Learned estimates of DFT results for known or invented materials:

We ran ML-r2SCAN on Hf1 Pd4 Pt2 (C2/m, monoclinic) and found that its unscreened Drude plasma energy is 3.86 eV.
When Ag1 Al1 Se1 Te1 (I2₁2₁2₁, orthorhombic) is calculated with ML-HSE06, the estimated smallest direct gap is 2.06 eV.